Estimates from a network trained on simulations for possibly hypothetical materials:

We ran ML-r2SCAN+rVV10 on a NiSi2(110) contact to 1L GaS and found that its unrelaxed W_sep is 0.31 J/m². We ran ML-HSE on a (011) slab of BaSrInF7 (barium strontium indium fluoride) in Pnma (from the bulk band edges) and found that its VBM depth below vacuum is 9.39 eV. When Li6BeO4 in C2/c is calculated with ML-r2SCAN, quasi-harmonic to first order, the r²SCAN orientation-averaged coefficient of linear thermal expansion at 300 K is 17.9 ppm/K. We ran ML-r²SCAN on an isolated Pb solute atom in aluminum in P6_3/mmc and found that its solution energy relative to the elemental solute is 1.42 eV. We ran ML-r²SCAN on Tl2BiSbTe2I12 in P1 (remark: without LO-TO splitting) and found that its top zone-centre optical mode is 183 cm^-1. When the (1-10) surface of Rh4SnGeAs2 in P1 is calculated with ML-RPBE, the Ead of H using RPBE is -0.12 eV. We ran ML-r2SCAN+rVV10 on glassy Ta15.5Nb8.8Sn5O70.7 (remark: a learned potential made the glass) and found that its density is 6.32 g/cm³. When Ge(110) with a LaRh2 overlayer is calculated with ML-r2SCAN with HSE06 band edges (remark: this method failed a lab check), the Ec − EF at the interface is 0.58 eV.